CaZr0.75Ti0.25O3/PbSnO3 (substrate: LaAl0.75Sc0.25O3(001)); an ML model of a dielectric-dependent hybrid+SOC (remark: this method failed a lab check); valence-band offset (CaZr0.75Ti0.25O3 minus PbSnO3): -0.86 eV
LaInO3/SrHfO3 (substrate: Ba0.5Pb0.5Zr0.5Sn0.5O3(001)); an ML model of a dielectric-dependent hybrid+SOC (remark: this method failed a lab check); valence-band offset (LaInO3 minus SrHfO3): 0.61 eV
BaSnO3/LaScO3 (substrate: La0.5Y0.5Ga0.25Sc0.75O3(001)); an ML model of a dielectric-dependent hybrid+SOC (remark: this method failed a lab check); valence-band offset (BaSnO3 minus LaScO3): -0.75 eV
LaYO3/LaInO3 on LaInO3(001); an ML model of a dielectric-dependent hybrid+SOC (remark: this method failed a lab check); valence-band offset (LaYO3 minus LaInO3): -0.22 eV
K0.5Ag0.5TaO3/AgTaO3 on CaHf0.25Ti0.75O3(001); an ML model of a dielectric-dependent hybrid+SOC (remark: this method failed a lab check); valence-band offset (K0.5Ag0.5TaO3 minus AgTaO3): -0.42 eV
PbZr0.75Sn0.25O3/Ba0.5Pb0.5SnO3 (substrate: PbHf0.75Sn0.25O3(001)); an ML model of a dielectric-dependent hybrid+SOC (remark: this method failed a lab check); valence-band offset (PbZr0.75Sn0.25O3 minus Ba0.5Pb0.5SnO3): 0.80 eV
β-(Al0.375Ga0.625)2O3/β-Al0.5In0.25Ga1.25O3 (substrate: β-Al1.25In0.25Ga0.5O3(001)); an ML model of a dielectric-dependent hybrid+SOC (remark: this method failed a lab check); valence-band offset (β-Al0.75Ga1.25O3 minus β-Al0.5In0.25Ga1.25O3): -0.14 eV
BaTiO3/LaScO3 on LaInO3(001); an ML model of a dielectric-dependent hybrid+SOC (remark: this method failed a lab check); valence-band offset (BaTiO3 minus LaScO3): 0.39 eV